compound  symmetry  method  result
Hf(SeO3)2  P-3  ML-r2SCAN meta-GGA  electron effective mass 1.3 electron masses
Li2MgGeSe4  I-42m  ML-r2SCAN meta-GGA  bulk modulus 37 GPa